Calculated results with some random noise added

approximate HSE predicts that the C_{Si}–P_{Si} complex in low quartz (silicon(IV) oxide) has a binding energy of the complex (positive means attraction) for (C_{Si}–P_{Si})⁺ formed from C_{Si}⁰ + P_{Si}⁺ of 0.35 eV.